ML estimates for possibly hypothetical materials (not first-principles results)

When Sc7Cr3B4C8 (Pmm2, no. 25) is calculated with ML-r2SCAN, the Young's modulus E is 305 GPa.